Learned estimates of DFT results for materials that may not exist:

ML-r²SCAN+U run on Mn2WO4 in Pccn, #56 finished: maximum on-site magnetic moment = 4.2 μ_B
ML-r2SCAN run on Li2ZnPbO4 in P-1, #2, absolute temperature 300 K finished: 4ph percentage of the scattering rate of heat-carrying modes = 9.7
ML-r²SCAN+rVV10 run on hexagonal MoTe2(0001) covered by palmierite-type Sr3V2O8(0001), fit 2 finished: closest atomic contact across the interface = 3.45 Å
ML-r2SCAN run on La5Au in C2/m, #12 finished: minimum plasma frequency = 2.50 eV
ML-HSE06 run on CsFeMoO5 in P3_121, #152 finished: below-gap reflectance = 0.074
ML-r²SCAN and r²SCAN+rVV10 run on Li2SrI4 in C2/m, #12 finished: highest polar longitudinal optical phonon frequency = 310 cm^-1
ML-r2SCAN run on YRh3(BO3)4 in P-1, #2, absolute temperature 300 K finished: lattice thermal diffusivity αL = 4.6 mm²/s
ML-r2SCAN run on Sr2In2Ge in C2/m, #12 finished: imaginary dielectric function ε2 (interband only) at 1.25 eV = 17.0
ML-r²SCAN + SOC run on Cd7Y6SeF30 in R-3, #148 finished: conduction-band spin splitting = 0.0 meV
ML-r²SCAN+U+rVV10 run on MnF4 (manganese tetrafluoride) in P2_1/c, #14, absolute temperature 300 K finished: median free path of the heat carriers = 11.9 nm
ML-r2SCAN run on Sc6Ge in P-31m finished: cohesive energy = 4.24 eV per atom
ML-r2SCAN run on SrCaNbInN in P3m1, #156 finished: average interband contribution to Im(ε) in the 800–2500 nm range = 21.1
ML-r²SCAN+rVV10 run on Pb2ZnUS6 in R3, #146 finished: basal-plane hole effective mass = 2.25 m_0
ML-r²SCAN+rVV10 and r²SCAN run on Cs2Ca2S3 in C2/c finished: electron effective mass including polaronic renormalisation = 0.91 m_0
ML-r2SCAN run on Li6Mg3SiGe2 in P-43m, #215 finished: elastic modulus c44 = 54.2 GPa
ML-r²SCAN+U run on SrCaMn2O6 in Pmc2_1, #26 finished: log-log slope of magnetic moment versus volume = 0.55
ML-r2SCAN run on Y2TePt3Zn4 in P-4m2 finished: imaginary dielectric function ε2 (interband only) at 2 eV = 13.8
ML-r²SCAN+rVV10 run on Sb4As3 in R-3m finished: largest phonon DOS gap = 5 cm^-1
ML-r2SCAN run on ZrTa56HgMo7 in I4/mmm, #139 finished: negative of the ratio of the real to the imaginary part of the permittivity at 633 nm = 0.26
ML-r2SCAN run on Sr2Ni4Ga3As in R-3m, #166 finished: Fermi-level DOS including spin-orbit effects = 0.495 per eV per atom
ML-r²SCAN+rVV10 run on BiI3 in R-3, (10-11) surface, from the bulk band edges finished: conduction band minimum below the vacuum level = 4.03 eV
ML-r2SCAN run on BaNi3Ga2 in P6/mmm finished: lowest plasmon frequency = 12.2 eV
ML-r2SCAN run on Y3CSb in P4/mbm finished: imaginary dielectric function ε2 (interband only) at 0.75 eV = 22.3
ML-r2SCAN run on C14H14O3S in P-1, #2, (101) facet finished: mean tensile surface stress (τ11 + τ22)/2 = 0.11 N/m